Machine-learning estimates, not calculations

| crystal | theory | remark | result |
|---|---|---|---|
| P6$_3$/mmc nickel antimonide (10$\bar{1}$0)/F$\bar{4}$3m zinc sulfide (110) stack | estimated r2SCAN+rVV10 | this method failed a lab check: work of separation | separation work 0.37 J/m2 |
| I4/mcm Pt3Ge(101) on P-3m1 SrMg2Bi2(0001) | estimated r2SCAN+rVV10 | this method failed a lab check: work of separation | separation work 1.78 J/m2 |
| Cmcm YGe$_3$(001)/Pmmn Ag$_3$Sn(100) stack | estimated r2SCAN+rVV10 | - | separation work 1.44 J/m2 |
| I4/mmm Y$_2$BiO$_2$(101)/Fm$\bar{3}$m thorium dioxide (111) stack | estimated r2SCAN+rVV10 | this method failed a lab check: work of separation | separation work 1.16 J/m2 |
| Fm$\bar{3}$m cobalt(111)/Fm$\bar{3}$m mercuric fluoride (111) stack | estimated r2SCAN+rVV10 | this method failed a lab check: work of separation | separation work 2.25 J/m2 |
| Fddd TiSi2(001) on C2/m NbAs2(001) | estimated r2SCAN+rVV10 | - | separation work 3.07 J/m2 |
| osmium(0001) on top of V-ended trivanadium silicide (001) (A15 type) | estimated r2SCAN+rVV10 | this method has passed no lab check, and failed one on pairs that react | ideal work of separation (W$_{sep}$) 5.12 J/m2 |
| Pm$\bar{3}$m barium stannate (110)/C2/m alumina(100) stack | estimated r2SCAN+rVV10 | - | separation work 0.85 J/m2 |
| Pnma beryllium aluminate (101)/R$\bar{3}$ manganese titanate (01$\bar{1}$2) stack | estimated r2SCAN+rVV10 | - | separation work 2.15 J/m2 |
| P6$_3$/mmc titanium(0001)/Pm$\bar{3}$m ScRh$_3$(100) stack | estimated r2SCAN+rVV10 | - | separation work 6.41 J/m2 |
| Im-3m Fe(110) on I-42m Cu2CdGeTe4(103) | estimated r2SCAN+rVV10 | this method failed a lab check: work of separation | separation work 2.27 J/m2 |
| F$\bar{4}$3m beryllium selenide (110)/Pnma calcium titanate (010) stack | estimated r2SCAN+rVV10 | - | separation work 1.09 J/m2 |